Surrogate-model predictions for real and hypothetical materials

## Al₀.₅₆₂₅Ga₀.₄₃₇₅Sb/In₀.₆₂₅Al₀.₃₇₅As, coherently strained to (001)-oriented InP
ML-HSE06 + spin-orbit coupling results
remark: this method failed a lab check
valence-band edge of Al₀.₅₆₂₅Ga₀.₄₃₇₅Sb above that of In₀.₆₂₅Al₀.₃₇₅As: 0.82 eV

## GaAs0.125Sb0.875/Al0.9375Ga0.0625As0.4375Sb0.5625 on GaSb(001)
ML-HSE06 + spin-orbit coupling results
remark: this method failed a lab check
valence-band edge of GaAs₀.₁₂₅Sb₀.₈₇₅ above that of Al₀.₉₃₇₅Ga₀.₀₆₂₅As₀.₄₃₇₅Sb₀.₅₆₂₅: 0.53 eV

## In0.6875Al0.3125As0.375Sb0.625/In0.9375Ga0.0625As0.5Sb0.5 on InAs(110)
ML-HSE06 + spin-orbit coupling results
remark: this method failed a lab check
valence-band edge of In₀.₆₈₇₅Al₀.₃₁₂₅As₀.₃₇₅Sb₀.₆₂₅ above that of In₀.₉₃₇₅Ga₀.₀₆₂₅As₀.₅Sb₀.₅: -0.08 eV

## In0.3125Al0.625Ga0.0625As0.0625P0.9375/Al0.1875Ga0.8125As0.75Sb0.25 on InP(001)
ML-HSE06 + spin-orbit coupling results
remark: this method failed a lab check
valence-band edge of In₀.₃₁₂₅Al₀.₆₂₅Ga₀.₀₆₂₅As₀.₀₆₂₅P₀.₉₃₇₅ above that of Al₀.₁₈₇₅Ga₀.₈₁₂₅As₀.₇₅Sb₀.₂₅: -0.72 eV

## InAs₀.₉₃₇₅Sb₀.₀₆₂₅/In₀.₅Al₀.₅As₀.₇₅Sb₀.₂₅, coherently strained to (001)-oriented GaSb
ML-HSE06 + spin-orbit coupling results
remark: this method failed a lab check
valence-band edge of InAs₀.₉₃₇₅Sb₀.₀₆₂₅ above that of In₀.₅Al₀.₅As₀.₇₅Sb₀.₂₅: 0.02 eV

## In₀.₁₂₅Al₀.₂₅Ga₀.₆₂₅As₀.₅₆₂₅Sb₀.₄₃₇₅/GaP₀.₁₈₇₅Sb₀.₈₁₂₅, coherently strained to (001)-oriented Zn₀.₃₇₅Cd₀.₆₂₅Se
ML-HSE06 + spin-orbit coupling results
remark: this method failed a lab check
valence-band edge of In₀.₁₂₅Al₀.₂₅Ga₀.₆₂₅As₀.₅₆₂₅Sb₀.₄₃₇₅ above that of GaP₀.₁₈₇₅Sb₀.₈₁₂₅: -0.34 eV

## Si₀.₀₆₂₅Ge₀.₉₃₇₅/In₀.₆₂₅Al₀.₃₇₅P, coherently strained to (110)-oriented Ge
ML-HSE06 + spin-orbit coupling results
remark: this method failed a lab check
valence-band edge of Si₀.₀₆₂₅Ge₀.₉₃₇₅ above that of In₀.₆₂₅Al₀.₃₇₅P: 1.11 eV

## Al₀.₀₆₂₅Ga₀.₉₃₇₅Sb/In₀.₀₆₂₅Al₀.₅Ga₀.₄₃₇₅Sb, coherently strained to (001)-oriented In₀.₃₇₅Al₀.₆₂₅Sb
ML-HSE06 + spin-orbit coupling results
remark: this method failed a lab check
valence-band edge of Al₀.₀₆₂₅Ga₀.₉₃₇₅Sb above that of In₀.₀₆₂₅Al₀.₅Ga₀.₄₃₇₅Sb: 0.23 eV

## In₀.₈₁₂₅Al₀.₁₈₇₅As/In₀.₅Al₀.₄₃₇₅Ga₀.₀₆₂₅As₀.₅Sb₀.₅, coherently strained to (001)-oriented InP
ML-HSE06 + spin-orbit coupling results
remark: this method failed a lab check
valence-band edge of In₀.₈₁₂₅Al₀.₁₈₇₅As above that of In₀.₅Al₀.₄₃₇₅Ga₀.₀₆₂₅As₀.₅Sb₀.₅: -0.40 eV

## Zn₀.₅₆₂₅Mg₀.₄₃₇₅Se₀.₉₃₇₅Te₀.₀₆₂₅/ZnSe₀.₃₇₅Te₀.₆₂₅, coherently strained to (001)-oriented GaSb
ML-HSE06 + spin-orbit coupling results
remark: this method failed a lab check
valence-band edge of Zn₀.₅₆₂₅Mg₀.₄₃₇₅Se₀.₉₃₇₅Te₀.₀₆₂₅ above that of ZnSe₀.₃₇₅Te₀.₆₂₅: -0.72 eV

## MgS₀.₃₇₅Te₀.₆₂₅/In₀.₈₁₂₅Al₀.₁₈₇₅As₀.₃₁₂₅Sb₀.₆₈₇₅, coherently strained to (001)-oriented AlSb
ML-HSE06 + spin-orbit coupling results
remark: this method failed a lab check
valence-band edge of MgS₀.₃₇₅Te₀.₆₂₅ above that of In₀.₈₁₂₅Al₀.₁₈₇₅As₀.₃₁₂₅Sb₀.₆₈₇₅: -1.46 eV

## Si0.34375Ge0.65625/Si0.96875Ge0.03125 on Si0.6875Ge0.3125(001)
ML-HSE06 + spin-orbit coupling results
remark: this method failed a lab check
valence-band edge of Si₀.₃₄₃₇₅Ge₀.₆₅₆₂₅ above that of Si₀.₉₆₈₇₅Ge₀.₀₃₁₂₅: 0.52 eV